These calculated values have been blurred a little, so none is exact

monoclinic HfO2, Y-on-Hf substitution directly beside one Lu atom in place of a host Hf atom | approximate HSE06 (remark: the host may rearrange around Lu_Hf–Y_Hf(+2); the host may rearrange around Lu_Hf–Y_Hf(+1)) | transition level above valence band (+2/+1): 0.05 eV
Si-I, N on Si's site next to interstitial O | approximate HSE06 | thermodynamic charge transition level (0/-1) from the valence band: 1.09 eV
α-Al2O3 [R-3c], Si occupying one Al site and Cl on the O sublattice on neighbouring sites | approximate HSE06 | 0/-1 ionization level above the VBM: 7.25 eV
wurtzite AlN [P63mc], Ga on the Al site paired with a Zr atom occupying an Al site | approximate HSE06 | ε(0/-1) − E_V: 5.3 eV
β-Ga2O3, complex of Mg on the Ga sublattice and an empty O lattice site at nearest-neighbour separation | approximate HSE06 | position of the +1/-1 level above the VBM: 3.02 eV
anatase (TiO2), one F atom in place of a host O atom as a nearest neighbour of the V_Ti defect | approximate HSE06 (remark: the host may rearrange around F_O–v_Ti(+1)) | +1/-3 level relative to the VBM: 1.66 eV